* cubic TiN(100)/cubic ZnSe(110) junction: ML-r2SCAN+rVV10 dipole-induced potential shift at the interface -1.36 eV
* P-4m2 Ga2AsP(001) [zincblende (100)] on Pnma SrZnO2(001), fit 2: ML-r2SCAN+rVV10 dipole-induced potential shift at the interface 1.32 eV
* NaCl-type NdTe(100)/zinc-blende ZnTe(110) junction, fit 2: ML-r2SCAN+rVV10 dipole-induced potential shift at the interface -1.06 eV
* tetragonal NbAs(001)/rhombohedral GeTe(11-20) junction, fit 2: ML-r2SCAN+rVV10 dipole-induced potential shift at the interface -0.53 eV